Approximate values from a learned model for materials that may not exist (not first-principles results).

ML-DFT (r2SCAN) run on amorphous HfO2 covered by Nb3V (remark: a learned potential made the glass) finished: unrelaxed work of separation = 3.22 J/m²
ML-DFT (r2SCAN) run on amorphous ZrO2 covered by largely disordered Ag3Ru, with 7 interfacial O atoms per nm² (remark: a learned potential made the glass) finished: unrelaxed work of separation = 2.74 J/m²